Values estimated by a neural network for real and hypothetical materials.

ML-r²SCAN+rVV10 run on amorphous Se57Te30Ge13 (remark: a learned potential made the glass) finished: formation energy = 0.0 eV/atom
an ML model of a dielectric-dependent hybrid with spin–orbit coupling run on SrZrO3/PbTiO3 on Ca0.5Pb0.5HfO3(001) (remark: this method failed a lab check) finished: electron barrier from the first layer into the second = -2.0 eV
ML-r²SCAN+rVV10 run on TiOTe (space group P4/nmm, tetragonal), (103) slab finished: ionization potential = 5.1 eV
ML-DFT-r2SCAN run on Fe4ZnAl5 (space group P4/mmm) finished: plasma frequency = 3.0 eV
ML-DFT-r2SCAN run on Hf4ScIr6Pb (space group P-3m1, trigonal) finished: bulk modulus = 187 GPa
ML-DFT-r2SCAN run on ScCu2Ga/CdSe(000-1) contact finished: interface energy = -1.0 J/m²
ML-r²SCAN+rVV10 with HSE06 band edges run on Bi(0001)/CaTiO3(001) (orthorhombic perovskite structure) finished: electron barrier = 0.7 eV
ML-DFT-r2SCAN run on amorphous Ta2O5-BaO-HfO2 (molar ratio 41.8:35.5:22.7) (remark: a learned potential made the glass) finished: static dielectric constant = 16
ML-r²SCAN+rVV10 with HSE06 band edges run on ML MoSi2N4 on a NbN(100) electrode (remark: this method failed a lab check) finished: electron barrier = -0.2 eV
ML-DFT-r2SCAN run on CdNb/amorphous ZrO2 stack (remark: a learned potential made the glass; this method failed a lab check) finished: effective work function = 3.8 eV
ML-DFT-r2SCAN run on Ni3Pt/amorphous ZrO2 stack (remark: a learned potential made the glass) finished: unrelaxed work of separation = 1.9 J/m²
ML-r²SCAN+rVV10 with HSE06 band edges run on cubic BAs(100) on a cubic ZnS(110) substrate finished: valence offset (film less substrate) = 1.9 eV
ML-r²SCAN+rVV10 with HSE06 band edges run on P-62m TaN(11-20) on R-3m BaGeF6(01-12) (remark: this method failed a lab check) finished: electron barrier = 3.3 eV
ML-DFT-HSE06 run on LaSeH (space group P21/c) finished: estimated band gap = 2.6 eV
ML-DFT-HSE06 run on KLi2AsBr6 (space group P212121, orthorhombic) finished: estimated band gap = 3.9 eV
ML-r²SCAN+rVV10 run on orthorhombic LaAsTe(101) on a pyrite-type CuS2(100) substrate (remark: this method failed a lab check) finished: work of separation = 0.8 J/m²